{"compound": "In0.9375Ga0.0625As0.875Sb0.125/In0.8125Al0.1875As interface on GaSb(001)", "method": "ML-HSE06+SOC", "remark": "this method failed a lab check", "valence band lineup (first layer measured from the second layer) [eV]": 0.17}